Properties predicted by machine learning (not first-principles results)

We ran ML-r2SCAN on Sr2CaFe3O6 in Cmcm and found that its K is 116 GPa. We ran ML-r2SCAN+U on Au2Ga3Ac3O11 in P1 and found that its K is 116 GPa. We ran ML-r2SCAN+U on BaIn2Mn2O7 in P3m1 and found that its K is 139 GPa. When C6H8ReO4 in C2/c is calculated with ML-r2SCAN+rVV10, the K is 13 GPa. When Ga2Ru3Zr in P-3m1 is calculated with ML-r2SCAN, the K is 214 GPa. We ran ML-r2SCAN on Fe4Ta3ZrSi in Pm and found that its K is 181 GPa. When Na3BN2 in P21/c is calculated with ML-r2SCAN, the K is 50 GPa. We ran ML-r2SCAN on Ta2Ni2Ca in C2/c and found that its K is 120 GPa. When Sn2RuTi6 in P-62m is calculated with ML-r2SCAN, the K is 122 GPa. We ran ML-r2SCAN+rVV10 on Ba3RaTb4Te9Au4S3 in P2_1/c and found that its K is 46 GPa. When TmNiO3 in P1 is calculated with ML-r2SCAN+U, the K is 182 GPa. We ran ML-r2SCAN on Nd2MoN2 in P42/mnm and found that its K is 148 GPa. We ran ML-r2SCAN+rVV10 on TiBi2Te4 in Imma and found that its K is 36 GPa. When SnAlCo in F-43m is calculated with ML-r2SCAN, the K is 119 GPa. We ran ML-r2SCAN on W2Cr3NbSc in F-43m and found that its K is 214 GPa. We ran ML-r2SCAN+rVV10 on Hg5Mg2As14 in P4/mbm and found that its K is 40 GPa. We ran ML-r2SCAN on CrTb2N4 in P2_1/m and found that its K is 133 GPa. When Sr2GaCr2 in Immm is calculated with ML-r2SCAN, the K is 37 GPa. We ran ML-r2SCAN on AlGa2InIr2Ti3 in Amm2 and found that its K is 157 GPa. When Hf3Ti2Ni3 in P63/mcm is calculated with ML-r2SCAN, the K is 144 GPa. We ran ML-r2SCAN on Y2NbTi6 in P-62m and found that its K is 83 GPa. When AgSrN in C2/m is calculated with ML-r2SCAN+rVV10, the K is 49 GPa. When NbIrGa in P63/mmc is calculated with ML-r2SCAN, the K is 229 GPa. We ran ML-r2SCAN on TaMoC in Pnma and found that its K is 292 GPa. When CuTi9Ge2 in P4/mmm is calculated with ML-r2SCAN, the K is 123 GPa. When MgMn3As4O16 in Pm is calculated with ML-r2SCAN+U, the K is 54 GPa. When GaScTe3 in P1 is calculated with ML-r2SCAN, the K is 25 GPa. When MoPd3 in Cm is calculated with ML-r2SCAN, the K is 222 GPa. When AgY4 in I4/mmm is calculated with ML-r2SCAN, the K is 47 GPa. We ran ML-r2SCAN on V15Hf in Pm-3m and found that its K is 140 GPa. When YSb2 in I4/mmm is calculated with ML-r2SCAN, the K is 62 GPa. When ordered Ta0.5Nb0.5Sn2 in I4/mcm is calculated with ML-r2SCAN, the K is 103 GPa.